Surrogate-model predictions for materials that may not exist

[ML-HSE06] TaV3SiTe4 (Ama2, orthorhombic): estimated bandgap = 0.2 eV
[ML-r²SCAN+rVV10] H23C8SN18O5 (Pban, orthorhombic): effective mass of electrons = 13 mₑ
[ML-r²SCAN+U] In2TiF6 (C2/m, monoclinic), (100) facet: surface energy per unit area = 0.1 J/m²
[ML-r²SCAN] Sr2MgCdAs2Cl2 (P3m1): bulk modulus = 34 GPa